Crystal  Space group  System  Theory  Remark  Result
VPtSe4  R-3  -  ML-r²SCAN  -  ΔE_f -0.6 eV/atom
Cs4Ag2VPS8  P1, No. 1  -  ML-r²SCAN  without LO-TO splitting  maximum zone-center phonon frequency (no LO-TO splitting) 584 cm^-1
Ba2YbAsO6  Fm-3m, No. 225  -  ML-r²SCAN  -  ΔE_f -2.8 eV/atom
SrZr0.25Hf0.75O3/K0.5Na0.5Ta0.25Nb0.75O3 on SrTiO3(001)  -  -  an ML model of a dielectric-dependent hybrid + spin-orbit coupling  this method failed a lab check  conduction band offset of K0.5Na0.5Ta0.25Nb0.75O3 with respect to SrZr0.25Hf0.75O3 -2.7 eV
SnSe2 monolayer/Hf(10-10) interface  -  -  ML-r²SCAN+rVV10 with HSE06 band edges  this method failed a lab check  electron injection barrier 0.3 eV
Y3AsS3  Pm-3m, No. 221  -  ML-r²SCAN+rVV10  -  m_h* 0.4 mₑ
silicon diselenide  P2_1/c, No. 14  chlorine atom occupying a selenium lattice site (Cl_Se), at the defect's most favorable μ limit  ML-r²SCAN+rVV10 with HSE06 band edges  further charges may be stable  formation energy for E_F in the middle of the band gap 1.3 eV
BP(111)B [F-43m]/HfO2(111) [Fm-3m] heterojunction, lattice match 2  -  -  ML-r²SCAN+rVV10 with HSE06 band edges  -  valence band offset of BP with respect to HfO2 3.3 eV
lanthanum tantalate  P2_1/c, No. 14  -  ML-r²SCAN  -  average linear thermal expansion coefficient at 300 K 7 ppm/K
bilayer RhYS4  -  -  ML-r²SCAN+rVV10  this method failed a lab check  separation work 0.41 J/m^2
YAlN2  Pna2_1, No. 33  -  an ML model of an optimally tuned hybrid  -  estimated E_g 4.1 eV
Li(110) [Im-3m] on top of YCu5(10-10) [P6/mmm]  -  -  ML-r²SCAN+rVV10  this method failed a lab check  interface separation energy 2.0 J/m^2
TaPd7  C2/m, No. 12  -  ML-r²SCAN  -  estimated E_g 0.0 eV
non-crystalline B0.263C0.5N0.237:H (24 at.% H, 3.152 g/cm3)  -  -  ML-r²SCAN+rVV10  a learned potential made the glass  formation energy per atom 0.1 eV/atom
Li3Hf4Th2B3N12  R3m  -  ML-r²SCAN  -  estimated E_g 1.5 eV
TiGa2  Pnnm  (110) surface  ML-r²SCAN  -  work function Φ 4.4 eV
Co4Cu22Ni9Rh  Aem2  -  ML-r²SCAN  -  unscreened plasma frequency 4.3 eV
ScSi on N-terminated diamond(001)  -  -  ML-r²SCAN with HSE06 band edges  this method failed a lab check  electron injection barrier 3.4 eV
silver ferrite  Pna2_1, No. 33  neutral vacant oxygen site (Va_O), oxygen chemical potential at its upper limit  ML-r²SCAN+rVV10  -  ΔE_f 3.0 eV
RbZnSn3  I4mm, No. 107  neutral vacant tin site (Va_Sn), tin chemical potential at its upper limit  ML-r²SCAN+rVV10  -  ΔE_f 0.6 eV
Sn4Pd9Pt3  P1, No. 1  -  ML-PBEsol + spin-orbit coupling  -  electron-phonon resistivity at 300 K 32 μΩ-cm
Cd3TeSe2  Imm2, No. 44  -  ML-r²SCAN  -  estimated E_g 0.9 eV
(0 0 1) Ta3Ni5Te2 surface  Amm2, No. 38  -  ML-RPBE  -  DFT-RPBE adsorption energy E_ads of H -0.1 eV
WSi2N4 monolayer/AuAl2(111) interface  -  -  ML-r²SCAN+rVV10 with HSE06 band edges  this method failed a lab check  electron injection barrier 1.0 eV
Ir  Fm-3m  dilute Sn solute  ML-r²SCAN  -  enthalpy of solution from the pure element 0.6 eV
SrCa2Ni9  R-3m  -  ML-r²SCAN  -  estimated E_g 0.0 eV
AgVSe2  Pbcm, No. 57  chlorine atom occupying a selenium lattice site (Cl_Se), at the defect's most favorable μ limit  ML-r²SCAN with HSE06 band edges  further charges may be stable  formation energy for E_F in the middle of the band gap 0.8 eV
WSe2 monolayer/a-Ta0.6Si0.4O2.3 interface  -  -  ML-r²SCAN with hybrid band edges  a learned potential made the glass; this method failed a lab check  electron tunneling barrier 0.4 eV
Ca5Sb2O2  Ima2, No. 46  boron atom occupying an antimony lattice site (B_Sb)  an ML model of the study of a defect (r²SCAN+rVV10, against HSE06's band edges)  further charges may be stable  energy of formation of the defect with the Fermi energy at the gap centre, in the growth limit that favours it 2.7 eV
non-crystalline titanium-cobalt-silicon (39 at.% Ti, 15 at.% Co and 46 at.% Si)  -  -  ML-r²SCAN  a learned potential made the glass; the modulus is about 15% above a fully relaxed glass's  modulus of elasticity 167 GPa
C13H14N2O  P-1  at 300 K  ML-r²SCAN  -  lattice contribution to thermal conductivity in the isotopically pure limit 1.7 W/(m·K)
Mg2GaFeSiAu4  Ibam, No. 72  -  ML-r²SCAN  -  estimated E_g 0.0 eV